formula & symmetry & theory & remark & result \\
\hline
glassy SiAlSnO$_{x}$ (Si:Al:Sn = 73:14:13) & - & ML-r²SCAN+rVV10 & a learned potential made the glass & formation energy -2.79 eV/atom \\
Cmcm ScGe(010) on R-3 Zn2SiO4(21-31) & - & ML-r²SCAN+rVV10 & this method failed a lab check & work of separation 2.08 J/m² \\
tetragonal Cu$_{2}$HgSnSe$_{4}$(100) surface & #121 & ML-RPBE & - & adsorption energy of CO by RPBE -0.41 eV \\
I4/mmm Ba3In2O6(001) on Fd-3m C(100) & - & ML-r²SCAN+rVV10 & this method failed a lab check & work of separation 1.50 J/m² \\